Estimates, from a fitted model

# ML-estimated melting temperature [K]; ML-estimated thermal conductivity k [W/(m K)]; ML-estimated Debye temperature [K]
CuLi2F4: 960, 2.61, 456
NiCdHf4: 1500, 12.4, 241
CdTe4Pb3WO15: 1100, 0.80, 228
tetragonal YV4Al8 (I4/mmm): 1800, 11.5, 573
hexagonal Ru6Dy7Cl8 (P6/m): 1400, 2.88, 209
NaBaF3: 1300, 2.69, 352
Al5F21La2: 1200, 3.56, 471
ZnMoS4: 1100, 3.63, 242
monoclinic La7S6Cl9 (P2/c): 1400, 1.49, 267
SiNF: 1300, 21.1, 644
GdRb3Br6: 980, 0.72, 132
V2F5: 1400, 3.11, 410
CuB4O7: 1400, 13.1, 919
Ti2ZnCa2O7: 1700, 1.80, 512
HfAl4SeN2O4: 2200, 4.35, 485
K3LaBr6: 900, 0.71, 146
Ho26Ru8Cd9: 1300, 4.88, 212
SbI12: 400, 0.56, 92.8
NbBr3O: 580, 0.88, 154
Pt5Sn3: 1500, 16.8, 234
La2Sb17: 920, 6.6, 192
TbLi3Cl6: 830, 1.04, 268
RuBi2CuO6: 1200, 2.18, 285
NdCs3H6: 840, 1.37, 175